Surrogate-model predictions for materials that may not exist:

compound  symmetry  system  method  remark  result
InₓAl₁₋ₓAs (x = 0.5)/InAs₁₋ₓPₓ (x = 0.875) heterojunction, coherently strained to (001)-oriented InP  -  -  ML-HSE06 + SOC  this method failed a lab check  hole barrier from the first layer into the second 0.09 eV
NaTa0.25Sb0.75O3/BiScO3 on SrTiO3(001)  -  -  an ML model of a dielectric-dependent hybrid + SOC  this method failed a lab check  electron barrier from the first layer into the second 0.83 eV
NiGaAl  Pmmm  (010) surface  ML-RPBE  -  adsorption energy of C by RPBE 3.02 eV
a-Ti₁₇.₈La₉.₄Hf₇.₇O₆₅.₁  -  -  ML-r2SCAN+rVV10  a learned potential made the glass  Young's modulus 111 GPa